Calculated results with some random noise added

| Compound | Case | Method | Remark | Result |
|---|---|---|---|---|
| wurtzite ZnO | Ag on Zn's site next to Ga on Zn's site | approximate HSE06 | - | binding energy of the complex formed via Ag_Zn(0) + Ga_Zn(+1) → Ag_Zn–Ga_Zn(+1) 0.42 eV |
| α-quartz SiO2 | C on the Si site paired with a F atom at an interstitial site | approximate HSE06 | some electrons of C_Si–F_i(-3) may be the host's own; C_Si–F_i(-3) may not be converged; C_Si–F_i can rearrange into a lower defect; some electrons of C_Si(-2) may be the host's own; the host may rearrange around C_Si(-2); F_i can rearrange into a lower defect | energy gain upon C_Si(-2) + F_i(-1) → C_Si–F_i(-3) -0.67 eV |
| wurtzite GaN | Ge_Ga substitution paired with oxygen in place of one nitrogen atom | approximate HSE06 | - | pair binding energy at total charge 0 0.23 eV |
| diamond cubic Si | Sn_Si-Te_Si complex | approximate HSE06 | - | binding energy for Sn_Si(0) + Te_Si(+2) → Sn_Si–Te_Si(+2) 0.14 eV |